Estimates for ideal, clean interfaces

hexagonal CoSn(0001) on top of trigonal SrMg2Sb2(0001) by surrogate r2SCAN+rVV10 (remark: this method failed a lab check: work of separation) -> ideal work of separation (W_sep) 1.63 J/m2